Estimates, from a fitted model

Columns: ML-estimated highest phonon frequency [meV]; ML-estimated formation enthalpy [eV/atom]; ML-estimated average atomic volume [Å³]; ML-estimated bulk modulus [gigapascals]
MgBa2SeO6 | 90 -2.5 12.95 126
holmium rhenium oxide (Ho4Re2O11) | 98 -3.1 12.51 173
Na3NbO8 | 110 -1.6 12.59 43.6
calcium rhenium oxide (Ca2Re2O7) | 92 -2.4 12.01 173
Cs2OMn(CN)6 (P21/c) | 290 -0.26 19.53 25.1
ZnB2Br8 | 89 -0.79 29.9 9.7
DyVGe | 31 -0.68 19.38 97
CrKBrO3 | 110 -1.8 20.0 17.8
zirconium cobalt silver oxide (ZrCo2AgO5) | 85 -1.9 11.09 163
strontium aluminum nitride (Sr3Al2N4) (Pm-3m) | 89 -1.2 15.45 101
barium rubidium palladium carbide (BaRbPdC2) | 210 -0.23 26.2 36.3